Q: What does ML-r²SCAN give for AgLuS2 (R-3m)?
A: The ∂E_g/∂p is -65 meV/GPa.

Q: What does ML-r2SCAN+rVV10 give for Sn2ZnSb2 (P21/c)?
A: The splitting of the top two valence bands is 0.02 eV.

Task: estimate the ML-r²SCAN result for Y2RhCr5 (Pbam).
Answer: reflectance at the dip 45 %

Q: What does ML-r²SCAN give for Rh2ZnC (P4/mmm)?
A: The imaginary part of the interband dielectric function at 1.25 eV is 28.

Q: What does ML-r2SCAN+U and HSE06 give for CrSnO3 (P1)?
A: The maximum polar-mode LO frequency ω_LO is 715 1/cm.

Task: estimate the ML-r2SCAN+rVV10 result for Hf5Al3N (0001) (P63/mcm) grown on SiTe2 (0001) (P-3m1).
Answer: work function difference (Hf5Al3N minus SiTe2) -1.3 eV

Q: What does ML-r2SCAN+U+rVV10 give for CuMn3O7 (R-3)?
A: The hole effective mass in the ab plane is 5 m_e.

Q: What does ML-r²SCAN give for Ge23RuN32 (Ima2)?
A: The F_vib(100 K) is 84 meV per atom.